# Learned estimates of DFT results for known or invented materials

Q: What does ML-r2SCAN with HSE06's shift give for a-Se<sub>39</sub>N<sub>24</sub>Te<sub>24</sub>Ag<sub>13</sub> (remark: a learned potential made the glass; this method failed a lab check)?
A: The predicted Tauc gap is 0.9 eV.

Task: estimate the ML-r2SCAN with HSE06's shift result for a-GeO<sub>2</sub>-Nb<sub>2</sub>O<sub>5</sub>-La<sub>2</sub>O<sub>3</sub> (molar ratio 62.1:25.5:12.4) (remark: a learned potential made the glass; this method failed a lab check).
Answer: predicted Tauc gap 4.6 eV

Q: What does ML-r2SCAN with HSE06's shift give for a-HfO<sub>2</sub>-Al<sub>2</sub>O<sub>3</sub>-ZrO<sub>2</sub>-La<sub>2</sub>O<sub>3</sub> (molar ratio 68.2:10.8:18.2:2.8) (remark: a learned potential made the glass; this method failed a lab check)?
A: The predicted Tauc gap is 5.4 eV.

Task: estimate the ML-r2SCAN with HSE06's shift result for amorphous W39As16Si21Te24 (remark: a learned potential made the glass; this method failed a lab check).
Answer: predicted Tauc gap 1.8 eV

Q: What does ML-r2SCAN with HSE06's shift give for a-Te<sub>60</sub>Sn<sub>22</sub>Ge<sub>18</sub> (remark: a learned potential made the glass; this method failed a lab check)?
A: The predicted Tauc gap is 0.3 eV.

Task: estimate the ML-r2SCAN with HSE06's shift result for a-La<sub>2</sub>O<sub>3</sub>-SiO<sub>2</sub>-Ta<sub>2</sub>O<sub>5</sub>-ZrO<sub>2</sub> (molar ratio 36.9:35.4:16.9:10.8) (remark: a learned potential made the glass; this method failed a lab check).
Answer: predicted Tauc gap 5.3 eV

Q: What does ML-r2SCAN with HSE06's shift give for a-Se<sub>69</sub>Ge<sub>13</sub>S<sub>11</sub>As<sub>7</sub> (remark: a learned potential made the glass; this method failed a lab check)?
A: The predicted Tauc gap is 1.7 eV.

Task: estimate the ML-r2SCAN with HSE06's shift result for a-Hf<sub>0.77</sub>K<sub>0.17</sub>Lu<sub>0.06</sub>O<sub>1.25</sub>N<sub>0.31</sub> (remark: a learned potential made the glass; this method failed a lab check).
Answer: predicted Tauc gap 3.9 eV

Task: estimate the ML-r2SCAN with HSE06's shift result for a-TeO<sub>2</sub>-B<sub>2</sub>O<sub>3</sub>-PbO (molar ratio 52.6:17:30.4) (remark: a learned potential made the glass; this method failed a lab check).
Answer: predicted Tauc gap 3.7 eV

Task: estimate the ML-r2SCAN with HSE06's shift result for a-As<sub>44</sub>Ge<sub>42</sub>Hf<sub>14</sub> (remark: a learned potential made the glass; this method failed a lab check).
Answer: predicted Tauc gap 1.1 eV

Q: What does ML-r2SCAN with HSE06's shift give for amorphous Ag36Ga64 (remark: a learned potential made the glass; this method failed a lab check)?
A: The predicted Tauc gap is 1.4 eV.

Task: estimate the ML-r2SCAN with HSE06's shift result for amorphous Ta93Nb7 oxide (remark: a learned potential made the glass; this method failed a lab check).
Answer: predicted Tauc gap 4.6 eV

Task: estimate the ML-r2SCAN with HSE06's shift result for amorphous Si77Zr13Fe10 oxide (remark: a learned potential made the glass; this method failed a lab check).
Answer: predicted Tauc gap 5.5 eV

Task: estimate the ML-r2SCAN with HSE06's shift result for a-S<sub>38</sub>Ge<sub>25</sub>Ca<sub>20</sub>Se<sub>17</sub> (remark: a learned potential made the glass; this method failed a lab check).
Answer: predicted Tauc gap 2.3 eV

Q: What does ML-r2SCAN with HSE06's shift give for a-ZrO<sub>2</sub>-HfO<sub>2</sub>-PbO (molar ratio 56:24:20) (remark: a learned potential made the glass; this method failed a lab check)?
A: The predicted Tauc gap is 4.1 eV.

Q: What does ML-r2SCAN with HSE06's shift give for a-SiO<sub>2</sub>-HfO<sub>2</sub> (molar ratio 55:45) (remark: a learned potential made the glass; this method failed a lab check)?
A: The predicted Tauc gap is 6.1 eV.